Rough figures, taken from calculations and perturbed at random

We ran approximate HSE06 on the first-neighbour pair formed by the C_N substitutional defect and the V_Al defect in w-AlN (remark: C_N–v_Al(-4) may not be converged; C_N–v_Al can rearrange into a lower defect) and found that its thermodynamic charge transition level (-3/-4) from the valence band is 4.62 eV. When Ca substituting for Zr next to Si on the Zr sublattice in monoclinic ZrO2 is calculated with approximate HSE06 (remark: some electrons of Ca_Zr–Si_Zr(-3) may be the host's own), the thermodynamic -2/-3 level above the valence band is 5.66 eV. When N on O's site next to a vacancy of O in polar orthorhombic HfO2 (Pca21) is calculated with approximate HSE06 (remark: a level of N_O–v_O may be missing), the transition level for 0/-1 relative to the VBM is 4.36 eV. We ran approximate HSE06 on interstitial Si and Sb at a site normally held by Si side by side in diamond cubic Si (Fd-3m) (remark: Sb_Si–Si_i(+1) is lower with its parts further apart) and found that its +2/+1 thermodynamic level (from VBM) is 0.43 eV.